Neither calculated nor measured, every value below is a machine-learned model's estimate of what the named method would find. Some random noise has been added.

For Au(111)/Mo-ended A15-type Mo3Si(001) with N at a dose of 4.9e14 cm^-2 between film and substrate (remark: this method has passed no lab check, and failed one on pairs that react), the relaxed adhesion energy (work per area to split the interface, minimized over which surface keeps the impurity) at the ML-predicted r2SCAN+rVV10 level of theory is 1.9 J/m2.
Question: For a layer of Rh(111) on a substrate of lithium niobate-type LiTaO3(10-10) with 7.1 atoms/nm² of F sandwiched between them (remark: not checked against measurements), what is the relaxed interfacial work of separation in ML-predicted r2SCAN? Answer: about 1.26 J/m².
The ML-predicted r2SCAN+rVV10 separation energy per unit area (after relaxation, impurity kept on the side that minimizes the energy) for the Au(001)/α-MoB-type WB(112) junction incorporating C at 13.0 atoms per nm² (remark: this method has passed no lab check, and failed one on pairs that react) is about 1.6 J/m2.
We consider an interface holding 11.4 atoms of F per square nanometre between Ag(001) and α-cristobalite-type SiO2(111) (remark: not checked against measurements), for which the ML-predicted r2SCAN relaxed film-substrate work of separation is about 0.7 J/m².
Method: ML-predicted r2SCAN+rVV10; property: relaxed work of separation (cost per unit area of detaching the film, with the impurity on the more favourable face); structure: an overlayer of Ag(001) on paratellurite-type TeO2(101) with Mg at an areal density of 3.5 nm^-2 at the buried interface (remark: this method failed a lab check: a work of adhesion's change between two substrates); value: 0.6 J/m².
Based on ML-predicted r2SCAN+rVV10, the work of adhesion (energy per area to part the interface into relaxed surfaces, leaving the impurity where the energy is lower) for a layer of NiAl(110) on a substrate of NiSi(111) (MnP structure) with N at 7.9 atoms per nm² sandwiched between them (remark: this method has passed no lab check, and failed one on pairs that react) is estimated at 2.4 J/m2.
Modelling the Nb(110)/lithium niobate-type LiTaO3(10-10) stack with 3.6e14 atoms/cm² of C between the layers (remark: this method failed a lab check: a work of adhesion's change between two substrates) with ML-predicted r2SCAN+rVV10, one finds that the film-substrate work of separation (including relaxation, with the impurity remaining on the surface where it is more stable) is 1.8 J/m².
The ML-predicted r2SCAN value of the relaxed work of separation (impurity left on the energetically preferred surface) for the Al3Sc(111)/TiSi2(111) (C49 structure) junction incorporating O at an areal density of 9.7 nm^-2 (remark: not checked against measurements) is 0.5 J/m2.
The table lists the ML-predicted r2SCAN+rVV10 relaxed separation energy per unit area for the NiAl(110)/TiB(210) (FeB structure) boundary decorated with O at a dose of 1.1e15 cm^-2 (remark: this method has passed no lab check, and failed one on pairs that react) as 1.1 J/m2.
